According to ML-r2SCAN+rVV10, N12H24INaO6 in C2 has a Debye temperature (ΘD) of 303 K.
According to ML-DFT-r2SCAN, TaV2Au2 in I4/mmm has a Debye temperature (ΘD) of 272 K.
According to ML-DFT-r2SCAN, S2VB6 in P6/mmm has a Debye temperature (ΘD) of 885 K.
According to ML-DFT-r2SCAN, InNb2O6 in P321 has a Debye temperature (ΘD) of 525 K.